Estimates from a network trained on simulations for possibly hypothetical materials:

[ML-r2SCAN] trigonal strontium digermanide: intrinsic resistivity at 300 K = 51 micro-ohm cm
[ML-r2SCAN] Be2Ca3Si3 (space group Cmcm, no. 63): plasma energy ħω_p = 1.76 eV
[ML-r2SCAN] ZrNi–silicon(111) interface, with O segregated at the interface: interfacial energy = -1.66 J/m^2
[ML-r2SCAN] VBa2BiO6 (space group P-1, no. 2): conduction-band effective mass = 2.70 m₀
[ML-HSE06 + SOC] interface of AlAsP (P fraction 0.75) with In0.125Ga0.875As0.125Sb0.875, pseudomorphic on AlAs(001) (remark: this method failed a lab check): conduction band step from AlAs0.25P0.75 to In0.125Ga0.875As0.125Sb0.875 = 0.32 eV
[ML-r2SCAN] K2SbCl3F2 (space group P212121, no. 19): ε_inf = 2.72
[ML-r²SCAN+rVV10] 41.5In2O3–46.2ZnO–12.3Ga2O3 glass (mol%) (remark: a learned potential made the glass): E = 105 GPa
[ML-HSE06] NbSnF6(001) surface (space group P42/nmc, no. 137), from the bulk band edges: VBM depth below vacuum = 5.81 eV